Properties predicted by machine learning.

We ran ML-r²SCAN with HSE06's shift on amorphous Zr22In11Te67 (remark: a learned potential made the glass; this method failed a lab check) and found that its predicted Tauc-plot optical bandgap is 1.01 eV.
When amorphous Li75Zr10Ti9Hf6 oxide is calculated with ML-r²SCAN with HSE06's shift (remark: a learned potential made the glass; this method failed a lab check), the predicted Tauc-plot optical bandgap is 4.73 eV.
We ran ML-r²SCAN with HSE06's shift on non-crystalline Si10Te63Se27 (remark: a learned potential made the glass; this method failed a lab check) and found that its predicted Tauc-plot optical bandgap is 0.72 eV.
We ran ML-r²SCAN with HSE06's shift on non-crystalline 60TiO2–40HfO2 (mol%) (remark: a learned potential made the glass; this method failed a lab check) and found that its predicted Tauc-plot optical bandgap is 4.14 eV.
When non-crystalline Sb46S33Te21 is calculated with ML-r²SCAN with HSE06's shift (remark: a learned potential made the glass; this method failed a lab check), the predicted Tauc-plot optical bandgap is 0.88 eV.
When non-crystalline 80.2SrO–19.8Al2O3 (mol%) is calculated with ML-r²SCAN with HSE06's shift (remark: a learned potential made the glass; this method failed a lab check), the predicted Tauc-plot optical bandgap is 4.46 eV.
When non-crystalline 42Ta2O5–39B2O3–13Na2O–6Al2O3 (mol%) is calculated with ML-r²SCAN with HSE06's shift (remark: a learned potential made the glass; this method failed a lab check), the predicted Tauc-plot optical bandgap is 4.95 eV.
When non-crystalline Mg0.5Hf0.5O1.186N0.209 is calculated with ML-r²SCAN with HSE06's shift (remark: a learned potential made the glass; this method failed a lab check), the predicted Tauc-plot optical bandgap is 4.30 eV.
When amorphous Sb29As7Ge4Se60 is calculated with ML-r²SCAN with HSE06's shift (remark: a learned potential made the glass; this method failed a lab check), the predicted Tauc-plot optical bandgap is 1.44 eV.
We ran ML-r²SCAN with HSE06's shift on non-crystalline 63TiO2–32SiO2–5CaO (mol%) (remark: a learned potential made the glass; this method failed a lab check) and found that its predicted Tauc-plot optical bandgap is 4.30 eV.
We ran ML-r²SCAN with HSE06's shift on non-crystalline Zn21Se42Sb37 (remark: a learned potential made the glass; this method failed a lab check) and found that its predicted Tauc-plot optical bandgap is 0.94 eV.
When amorphous N58Ti35Bi7 oxide is calculated with ML-r²SCAN with HSE06's shift (remark: a learned potential made the glass; this method failed a lab check), the predicted Tauc-plot optical bandgap is 3.87 eV.
When amorphous N58Ti34B8 oxide is calculated with ML-r²SCAN with HSE06's shift (remark: a learned potential made the glass; this method failed a lab check), the predicted Tauc-plot optical bandgap is 3.95 eV.
When non-crystalline 68TiO2–30.5SiO2–1.5Sc2O3 (mol%) is calculated with ML-r²SCAN with HSE06's shift (remark: a learned potential made the glass; this method failed a lab check), the predicted Tauc-plot optical bandgap is 4.26 eV.
We ran ML-r²SCAN with HSE06's shift on amorphous Al96Si4 oxide (remark: a learned potential made the glass; this method failed a lab check) and found that its predicted Tauc-plot optical bandgap is 5.58 eV.
When amorphous Al57W43 oxide is calculated with ML-r²SCAN with HSE06's shift (remark: a learned potential made the glass; this method failed a lab check), the predicted Tauc-plot optical bandgap is 4.32 eV.
When non-crystalline 71GeO2–29SiO2 (mol%) is calculated with ML-r²SCAN with HSE06's shift (remark: a learned potential made the glass; this method failed a lab check), the predicted Tauc-plot optical bandgap is 5.27 eV.
When non-crystalline 43.4HfO2–20.5Al2O3–36.1TiO2 (mol%) is calculated with ML-r²SCAN with HSE06's shift (remark: a learned potential made the glass; this method failed a lab check), the predicted Tauc-plot optical bandgap is 4.31 eV.
When amorphous Al76Si13Ta11 oxide is calculated with ML-r²SCAN with HSE06's shift (remark: a learned potential made the glass; this method failed a lab check), the predicted Tauc-plot optical bandgap is 5.32 eV.
We ran ML-r²SCAN with HSE06's shift on non-crystalline 84TiO2–16SiO2 (mol%) (remark: a learned potential made the glass; this method failed a lab check) and found that its predicted Tauc-plot optical bandgap is 4.11 eV.
When non-crystalline Si0.85Ca0.15O1.278N0.382 is calculated with ML-r²SCAN with HSE06's shift (remark: a learned potential made the glass; this method failed a lab check), the predicted Tauc-plot optical bandgap is 5.69 eV.
We ran ML-r²SCAN with HSE06's shift on non-crystalline Bi0.84Al0.09Mg0.07O1.065N0.266 (remark: a learned potential made the glass; this method failed a lab check) and found that its predicted Tauc-plot optical bandgap is 2.58 eV.
When non-crystalline 92.4ZrO2–6.1TiO2–1.5Ta2O5 (mol%) is calculated with ML-r²SCAN with HSE06's shift (remark: a learned potential made the glass; this method failed a lab check), the predicted Tauc-plot optical bandgap is 4.69 eV.
We ran ML-r²SCAN with HSE06's shift on non-crystalline 88ZrO2–9SiO2–3SrO (mol%) (remark: a learned potential made the glass; this method failed a lab check) and found that its predicted Tauc-plot optical bandgap is 5.16 eV.
We ran ML-r²SCAN with HSE06's shift on non-crystalline 46ZnO–26SiO2–23SnO2–5BaO (mol%) (remark: a learned potential made the glass; this method failed a lab check) and found that its predicted Tauc-plot optical bandgap is 3.20 eV.
When amorphous Al29Ta71 is calculated with ML-r²SCAN with HSE06's shift (remark: a learned potential made the glass; this method failed a lab check), the predicted Tauc-plot optical bandgap is 2.87 eV.
We ran ML-r²SCAN with HSE06's shift on non-crystalline Si0.87Al0.07Zr0.06O0.622N0.895 (remark: a learned potential made the glass; this method failed a lab check) and found that its predicted Tauc-plot optical bandgap is 3.89 eV.
When non-crystalline As27Sb25Se48 is calculated with ML-r²SCAN with HSE06's shift (remark: a learned potential made the glass; this method failed a lab check), the predicted Tauc-plot optical bandgap is 1.18 eV.
We ran ML-r²SCAN with HSE06's shift on non-crystalline 45.2Ga2O3–20Ta2O5–26.1ZrO2–8.7Y2O3 (mol%) (remark: a learned potential made the glass; this method failed a lab check) and found that its predicted Tauc-plot optical bandgap is 4.87 eV.
When non-crystalline 77.3ZnO–22.7Sc2O3 (mol%) is calculated with ML-r²SCAN with HSE06's shift (remark: a learned potential made the glass; this method failed a lab check), the predicted Tauc-plot optical bandgap is 3.53 eV.
When non-crystalline 50.3TeO2–17Lu2O3–32.7TiO2 (mol%) is calculated with ML-r²SCAN with HSE06's shift (remark: a learned potential made the glass; this method failed a lab check), the predicted Tauc-plot optical bandgap is 3.83 eV.
We ran ML-r²SCAN with HSE06's shift on non-crystalline Hf28S46Se26 (remark: a learned potential made the glass; this method failed a lab check) and found that its predicted Tauc-plot optical bandgap is 2.30 eV.